# ML estimates for real and hypothetical materials (not first-principles results)

Within ML-DFT-r2SCAN, CuNb<sub>3</sub>O<sub>8</sub> in Fmmm is found to have a static permittivity of 40.4.
Within ML-r²SCAN+rVV10, non-crystalline Zn<sub>0.56</sub>Sn<sub>0.21</sub>Ga<sub>0.13</sub>Hf<sub>0.1</sub>O<sub>1.38</sub> (remark: a learned potential made the glass) is found to have a formation energy of -1.94 eV/atom.
NaZn4P3 in R-3m (temperature: 300) was studied in ML-DFT-r2SCAN, where its mean lattice thermal conductivity with one isotope of each element at 300 K by the Boltzmann equation in r2SCAN equals 1.95 W/(m K).
Within ML-DFT-r2SCAN, Co<sub>2</sub>GaGeIr<sub>2</sub>Ti<sub>2</sub> in P-4m2 is found to have a bulk modulus of 216 GPa.
a Hf(0001) contact to single-layer WS<sub>2</sub> was studied in ML-r²SCAN+rVV10 with HSE06 band edges (remark: this method failed a lab check), where its electron barrier equals 0.83 eV.
Within ML-r²SCAN+rVV10, C18H18N2O6 in P-1 is found to have a hole mass of 7.0 m_e.
Within ML-DFT-r2SCAN, a dilute Ag impurity in fcc Ga is found to have a heat of solution from its element of 0.28 eV.
Within ML-r²SCAN+rVV10, a cubic YMg(100)/cubic ZnS(110) stack (remark: this method failed a lab check) is found to have a work of separation of 2.32 J/m².
Within ML-r²SCAN+rVV10 with HSE06 band edges, the cubic Ca<sub>3</sub>SnO(110)/tetragonal AgInSe<sub>2</sub>(110) heterojunction is found to have a valence offset (film less substrate) of 1.44 eV.
Within an ML model of a dielectric-dependent hybrid + SOC, SrHfO3/Ba0.5Sr0.5TiO3 on PbHf0.75Ti0.25O3(001) (remark: this method failed a lab check) is found to have a hole barrier from the first layer into the second of -0.87 eV.
ordered K<sub>0.2</sub>Na<sub>0.8</sub>Br in C2/m was studied in ML-r²SCAN+rVV10 (remark: without LO-TO splitting), where its top optical phonon equals 187 cm-1.
the amorphous HfO<sub>1.22</sub>P<sub>0.52</sub>/single-layer WSe<sub>2</sub> heterojunction was studied in ML-r²SCAN with hybrid band edges (remark: a learned potential made the glass; this method failed a lab check), where its electron barrier equals 1.02 eV.
Within ML-r²SCAN+rVV10, Hf<sub>2</sub>NiS<sub>4</sub> in P-1 (remark: without LO-TO splitting) is found to have a top optical phonon of 380 cm-1.
non-crystalline Ge<sub>0.48</sub>Sb<sub>0.34</sub>As<sub>0.18</sub> was studied in ML-r²SCAN with HSE06's shift (remark: a learned potential made the glass; this method failed a lab check), where its estimated Tauc gap equals 0.27 eV.
the monoclinic Ca<sub>3</sub>V<sub>2</sub>O<sub>8</sub>(100)/rhombohedral NaN<sub>3</sub>(01-12) heterojunction was studied in ML-r²SCAN+rVV10 with HSE06 band edges, where its valence offset (film less substrate) equals -1.12 eV.
Within ML-r²SCAN, without spin-orbit coupling, averaged at 300 K, over all directions, O<sub>4</sub>PbRa<sub>3</sub> in I-43m is found to have a mean hole mass of 0.67 mₑ.
The Ga–B exchange defect in BGa<sub>2</sub>Rh<sub>6</sub> in Fm-3m (charge: 0) was studied in ML-DFT-r2SCAN, where its energy to exchange two nearby atoms equals 1.33 eV.
Within ML-DFT-r2SCAN, non-crystalline silicon-boron-carbon-hydrogen (16 at.% Si, 63 at.% B, 10 at.% C and 11 at.% H, density 2.239 g/cm³) (remark: a learned potential made the glass) is found to have a static dielectric constant of 16.4.
the Ag<sub>2</sub>AsNbO<sub>6</sub>(011) surface in P-1 was studied in ML-DFT-r2SCAN, where its ionization energy equals 6.51 eV.
HO<sub>6</sub>SrTeV in P2<sub>1</sub>/c was studied in ML-DFT-r2SCAN, where its hole mass equals 6.9 m_e.
isokite (CaFMgO<sub>4</sub>P) was studied in ML-DFT-HSE06, where its estimated band gap equals 7.66 eV.
As<sub>5</sub>Ga<sub>10</sub>Sn<sub>2</sub>Sr<sub>3</sub> in R-3m was studied in ML-r²SCAN+rVV10, where its plasma frequency equals 2.48 eV.
a-Ga<sub>0.66</sub>As<sub>0.21</sub>Sb<sub>0.13</sub> was studied in an ML model of a learned potential, where its density equals 5.01 g/cm³.
Within ML-DFT-r2SCAN, the Hf<sub>2</sub>NO(20-21) surface in P6<sub>3</sub>/mmc is found to have a surface energy of 1.70 J/m2.